# Learned estimates of DFT results

Task: estimate the ML-r²SCAN result for TaNi₆Al in P4/mmm, tetragonal.
Answer: formation energy -0.41 eV per atom

Q: What does ML-r²SCAN give for BaSeO₃ in Pmn2₁, orthorhombic?
A: The formation energy is -2.02 eV per atom.

Task: estimate the ML-r²SCAN result for La₂RhAl₂ in R3̄m, rhombohedral.
Answer: formation energy -0.63 eV per atom

Task: estimate the ML-r2SCAN+rVV10 result for Rb2Na3ZrGeTe6 in C2.
Answer: formation energy -0.97 eV per atom